Machine-learning estimates for possibly hypothetical materials (not first-principles results):

When pyrite-type PdSb2 is calculated with ML-r²SCAN+rVV10, from the Fermi surface, the mean plasma frequency is 2.9 eV.
When TaCo7 (#139) is calculated with ML-r2SCAN, the plasma frequency is 3.7 eV.
We ran ML-r2SCAN on Al16SnAs3Ru3Pt (P4/mmm) and found that its plasma frequency is 3.6 eV.
When CuNiMnS4 (#74) is calculated with ML-r2SCAN, the plasma frequency is 1.9 eV.
We ran ML-r²SCAN, from the Fermi surface on K2ScZn15Cu4 (#44) and found that its mean plasma frequency is 4.3 eV.
When Nd14Ga7AgTe12 (Pmn21) is calculated with ML-r2SCAN, the plasma frequency is 1.8 eV.
When FeCoB (#12) is calculated with ML-r²SCAN, from the Fermi surface, the mean plasma frequency is 4.5 eV.
We ran ML-r2SCAN on Hf2GaAu3 (#38) and found that its plasma frequency is 3.4 eV.
When Sr4Pd4Si (#86) is calculated with ML-r2SCAN, the plasma frequency is 2.4 eV.
We ran ML-r²SCAN+rVV10 on AuSn2Se4 (#9) and found that its plasma frequency is 2.2 eV.
We ran ML-r2SCAN on Pr5Sn3 (#193) and found that its plasma frequency is 1.7 eV.
When ScMnPtNi (F-43m) is calculated with ML-r2SCAN, the plasma frequency is 5.7 eV.